Y7Sb3O18 (space group P-1); ML-r2SCAN+SOC; valence spin splitting coefficient α: 0.0000 eV Å
LiZn4GaAu6F42 (space group P-1); ML-r2SCAN+SOC; valence spin splitting coefficient α: 0.0000 eV Å
SiOSe (space group P21/c); ML-r2SCAN+SOC; valence spin splitting coefficient α: 0.0000 eV Å
CsCdAuS2 (space group Pcca); ML-r2SCAN+SOC; valence spin splitting coefficient α: 0.0000 eV Å
MgBaO2 (space group R-3m); ML-r2SCAN+SOC; valence spin splitting coefficient α: 0.0000 eV Å
C13H11Br2BiO2S (space group P-1); ML-r2SCAN+SOC; valence spin splitting coefficient α: 0.0000 eV Å
YScGeO5 (space group C2/c); ML-r2SCAN+SOC; valence spin splitting coefficient α: 0.0000 eV Å
La2MgScSiN5 (space group P-1); ML-r2SCAN+SOC; valence spin splitting coefficient α: 0.0000 eV Å
BiAsSe3 (space group P312); ML-r2SCAN+SOC; valence spin splitting coefficient α: 0.7611 eV Å
K8Zn2Ge5MoO18 (space group Cm); ML-r2SCAN+SOC; valence spin splitting coefficient α: 0.0517 eV Å
CrAs3Se6S8 (space group P-3m1); ML-r2SCAN+SOC; valence spin splitting coefficient α: 0.0000 eV Å
CaHgBr2 (space group R-3m); ML-r2SCAN+SOC; valence spin splitting coefficient α: 0.0000 eV Å
NaBeP (space group R3m); ML-r2SCAN+SOC; valence spin splitting coefficient α: 0.0511 eV Å
LiPN2 (space group C2/c); ML-r2SCAN+SOC; valence spin splitting coefficient α: 0.0000 eV Å
Sr2HgO2At2 (space group C2/m); ML-r2SCAN+SOC; valence spin splitting coefficient α: 0.0000 eV Å
GaBiO3 (space group R-3); ML-r2SCAN+SOC; valence spin splitting coefficient α: 0.0000 eV Å
Ca2AsN3 (space group Cmce); ML-r2SCAN+SOC; valence spin splitting coefficient α: 0.0000 eV Å
Sr4Hf2TiGeO12 (space group P21/c); ML-r2SCAN+SOC; valence spin splitting coefficient α: 0.0000 eV Å
Ca2LuSbO6 (space group P21/c); ML-r2SCAN+SOC; valence spin splitting coefficient α: 0.0000 eV Å
Cs2Th(PO4)2 (space group I41/amd); ML-r2SCAN+SOC; valence spin splitting coefficient α: 0.0000 eV Å
AgTa2F12 (space group P-1); ML-r2SCAN+SOC; valence spin splitting coefficient α: 0.0000 eV Å
K2Li2TiO4 (space group P-1); ML-r2SCAN+SOC; valence spin splitting coefficient α: 0.0000 eV Å
Mn(NbO3)2 (space group P21/c); ML-r2SCAN+SOC; valence spin splitting coefficient α: 0.0000 eV Å
Te2H12Cl5N6Sb (space group C2/m); ML-r2SCAN+SOC; valence spin splitting coefficient α: 0.0000 eV Å
CaHfSi6N10 (space group P4/nmm); ML-r2SCAN+SOC; valence spin splitting coefficient α: 0.0000 eV Å
Y3CuGe7Te9S7 (space group P212121); ML-r2SCAN+SOC; valence spin splitting coefficient α: 0.2121 eV Å
C10H6I2 (space group Cc); ML-r2SCAN+SOC; valence spin splitting coefficient α: 0.1601 eV Å
Li2S·5H2O (space group Cmcm); ML-r2SCAN+SOC; valence spin splitting coefficient α: 0.0000 eV Å
CLi4(Li3SbO4)(Li2SbO4) (space group P21/c); ML-r2SCAN+SOC; valence spin splitting coefficient α: 0.0000 eV Å
C13H14La2O2 (space group P-1); ML-r2SCAN+SOC; valence spin splitting coefficient α: 0.0000 eV Å
Rb5ZnGeBr3 (space group Cmcm); ML-r2SCAN+SOC; valence spin splitting coefficient α: 0.0000 eV Å
TlAg2ScF6 (space group R-3); ML-r2SCAN+SOC; valence spin splitting coefficient α: 0.0000 eV Å